# ML estimates for possibly hypothetical materials (not first-principles results)

formula & space group & case & theory & VBM depth below vacuum [eV] \\
\hline
NaAu$_{31}$S$_{16}$ & R-3m & (01-18)-oriented surface & ML-r²SCAN & 5.62 \\